Na₂La₂Sn₃O₁₀ [I4/mmm, tetragonal]
functional: ML-HSE06
electronic permittivity: 3.61

RbPbTaS₄ [P2₁/m, monoclinic], Tb-on-Rb substitution, in the growth regime where the defect forms most readily
functional: ML-r²SCAN+rVV10 with HSE06 band edges
remark: further charges may be stable
formation energy with Fermi level in mid gap: 1.70 eV

Ba3SiO [R-3]
functional: ML-r²SCAN+rVV10
shear modulus: 15.5 GPa

Cd (0001)/ZrO2-terminated BaZrO₃ (001) (cubic perovskite type) interface
functional: ML-r²SCAN+rVV10
remark: this method failed a lab check
work of separation: 0.65 J/m²

Pd, dilute In impurity
functional: ML-r²SCAN
heat of solution from its element: -2.00 eV

CaC₂ [I4/mmm, tetragonal], Si-on-C substitution, in the growth regime where the defect forms most readily
functional: ML-r²SCAN with HSE06 band edges
remark: further charges may be stable
formation energy with Fermi level in mid gap: 0.96 eV

Nb, dilute Zn impurity
functional: ML-r²SCAN
heat of solution from its element: -0.06 eV

C₁₂H₈Br₂CoN₄ [Pnnm, orthorhombic]
functional: ML-r²SCAN+rVV10
mean electron effective mass: 8.3 electron masses